compound & space group & method & direct optical absorption coefficient α at λ = 589 nm [per μm] \\
\hline
lanthanum vanadium selenide LaVSe4 & P-1 & ML-r2SCAN+rVV10 shifted to the HSE06 gap & 2.6 \\